According to ML-r²SCAN shifted to the HSE06 gap, Cs2KTa3O12 (R-3m) has an Abbe number of 32.
At the ML-r²SCAN+rVV10 shifted to the HSE06 gap level, orthorhombic C₅H₄N₄O (Ibam) shows an Abbe number of 17.
At the ML-r²SCAN+U+rVV10 shifted to the HSE06 gap level, tetragonal Sr₂CdBr₆ (P4₂mc) shows an Abbe number of 29.
According to ML-r²SCAN+rVV10 shifted to the HSE06 gap, triclinic B₁₈H₁₈N₂ (P1̄) has an Abbe number of 32.